{"formula": "tetragonal Sr4P2O(001)/NaC(101) [Immm] heterostructure", "xc": "ML-r²SCAN+rVV10 with HSE06 band edges", "valence band lineup (Sr4P2O measured from NaC) [eV]": 2.9}
{"formula": "BaGaH5 (001) surface", "sg": "Pmn21", "xc": "ML-r²SCAN", "IP [eV]": 5.7}